Estimated by a model fitted to DFT

With estimated HSE06, we obtain for Al on Ti's site next to S on O's site in tetragonal SrTiO3 (remark: shallow levels aren't counted) a +3/+1 thermodynamic level (from VBM) of 1.44 eV. With ML-predicted HSE06, we obtain for one Si atom in place of a host B atom immediately neighbouring the Li interstitial in cubic BAs (F-43m) (remark: shallow levels aren't counted) a E(+2/0) − E_VBM of 1.58 eV. Calculations on the Se_C-Na_i pair in 4H-SiC (P63mc) with estimated HSE06 (remark: shallow levels aren't counted) yield a (+3/+2) level measured from the valence band maximum of 1.9 eV. Calculations on F on O's site next to interstitial Li in monoclinic HfO2 with ML-predicted HSE06 (remark: shallow levels aren't counted) yield a location of ε(+2/0) above the valence band edge of 5.02 eV. With ML-estimated HSE06, we obtain for one Ti atom in place of a host Ga atom as a nearest neighbour of the Cl interstitial in β-Ga2O3 (C2/m) (remark: shallow levels aren't counted) a position of the +1/0 level above the VBM of 3.01 eV. With ML-estimated HSE06, we obtain for Ge on Al's site next to La on Al's site in 2H-AlN (remark: shallow levels aren't counted) a thermodynamic charge transition level (+1/-1) from the valence band of 4.61 eV. Calculations on a complex of substitutional indium on the germanium sublattice and a beryllium atom at an interstitial site in diamond-cubic Ge (Fd-3m) with estimated HSE06 (remark: shallow levels aren't counted) yield a transition level above valence band (+1/-1) of 0.69 eV. With estimated HSE06, we obtain for an extra K atom between lattice sites and an extra Li atom between lattice sites on neighbouring sites in alpha-quartz SiO2 (remark: shallow levels aren't counted) a +2/0 level relative to the VBM of 5.03 eV. Calculations on Ge at a Zn site paired with Mg on the Zn site in wurtzite ZnO with estimated HSE06 (remark: shallow levels aren't counted) yield a transition level above valence band (+2/+1) of 2.33 eV. With ML-HSE06, we obtain for substitutional In on the Zr site and S substituting for O side by side in ZrSiO4 (I41/amd) (remark: shallow levels aren't counted) a transition level above valence band (+3/+1) of 1.24 eV. With ML-HSE06, we obtain for Ti on Al's site next to interstitial Ni in α-Al2O3 (remark: shallow levels aren't counted) a transition level above valence band (0/-1) of 6.08 eV. Calculations on Be on O's site next to interstitial N in wurtzite BeO with ML-predicted HSE06 (remark: shallow levels aren't counted) yield a ε(-5/-6) referenced to the valence band edge of 8.62 eV. Calculations on Ga in place of one Si atom next to a Fe interstitial in HfSiO4 (I41/amd) with ML-estimated HSE06 (remark: shallow levels aren't counted) yield a location of ε(+2/+1) above the valence band edge of 2.06 eV. Calculations on the nearest-neighbour configuration of S occupying one O site and a single C atom replacing O in quartz-type GeO2 with surrogate HSE06 (remark: shallow levels aren't counted) yield a (+4/+3) level measured from the valence band maximum of 0.47 eV. With ML-HSE06, we obtain for Y at a site normally held by Sc adjacent to a single Ga atom replacing O in bixbyite Sc2O3 (remark: shallow levels aren't counted) a +1/0 ionization level above the VBM of 3.11 eV. Calculations on Be occupying one Hf site immediately neighbouring the C-on-O substitution in HfZrO4 (Pc) (an ordered alloy) with ML-estimated HSE06 (remark: shallow levels aren't counted) yield a transition level above valence band (0/-4) of 3.85 eV. Calculations on Zn on Y's site next to interstitial Na in bixbyite Y2O3 with ML-estimated HSE06 (remark: shallow levels aren't counted) yield a transition level above valence band (+2/+1) of 0.53 eV. With ML-predicted HSE06, we obtain for As substituting for O in the first coordination shell of substitutional Mg on the La site in rhombohedral LaAlO3 (R-3c) (remark: shallow levels aren't counted) a 0/-1 level relative to the VBM of 2.51 eV. Calculations on W on Ga's site next to interstitial As in zinc-blende GaAs with estimated HSE06 (remark: shallow levels aren't counted) yield a 0/-1 level, VBM-referenced of 1.29 eV. With ML-HSE06, we obtain for the nearest-neighbour pair of one Au atom in place of a host C atom and the O interstitial in cubic diamond (C) (remark: shallow levels aren't counted) a location of ε(-1/-2) above the valence band edge of 4.32 eV. Calculations on the nearest-neighbour configuration of a single F interstitial and substitutional Zn on the Mg site in rock-salt MgO with ML-HSE06 (remark: shallow levels aren't counted) yield a position of the 0/-1 level above the VBM of 1.54 eV. Calculations on In at a Si site next to a Si interstitial in zinc-blende SiGe (an ordered alloy) with estimated HSE06 (remark: shallow levels aren't counted) yield a ε(+1/-1) above the valence band maximum of 0.87 eV. With ML-HSE06, we obtain for Ge on Ti's site next to Mg on Ti's site in anatase (TiO2) (remark: shallow levels aren't counted) a 0/-2 ionization level above the VBM of 1.22 eV. With surrogate HSE06, we obtain for a complex of Li substituting for Ca and N substituting for F in fluorite CaF2 (remark: shallow levels aren't counted) a transition level for -1/-2 relative to the VBM of 4.48 eV. Calculations on the 1NN complex of interstitial Cu with the Ca-on-In substitution in bixbyite In2O3 with ML-HSE06 (remark: shallow levels aren't counted) yield a ε(+1/0) − E_V of 1.95 eV. Calculations on Ga in place of one P atom beside a Ca atom occupying an In site in zinc-blende InP (F-43m) with ML-predicted HSE06 (remark: shallow levels aren't counted) yield a transition level for 0/-1 relative to the VBM of 1 eV. Calculations on a single P atom replacing O immediately neighbouring substitutional O on the Ce site in ceria (CeO2) (Fm-3m) with surrogate HSE06 (remark: shallow levels aren't counted) yield an energy of the +7/+5 transition above the valence band top of 0.87 eV. Calculations on the Zn_La substitutional defect and a single C atom replacing La side by side in A-La2O3 with estimated HSE06 (remark: shallow levels aren't counted) yield a E(-5/-6) − E_VBM of 4.54 eV. Calculations on the Ge_Si-Mn_i complex in β-Si3N4 with estimated HSE06 (remark: shallow levels aren't counted) yield a -2/-3 level relative to the VBM of 5.77 eV. Calculations on a nearest-neighbor pair of a Sn_Ga substitution and Re in place of one Ga atom in hexagonal GaN with ML-predicted HSE06 (remark: shallow levels aren't counted) yield a +3/+2 charge-state transition energy above the VBM of 1.17 eV. Calculations on As on Zr's site next to interstitial F in monoclinic ZrO2 with ML-estimated HSE06 (remark: shallow levels aren't counted) yield a E(+1/0) − E_VBM of 1.04 eV.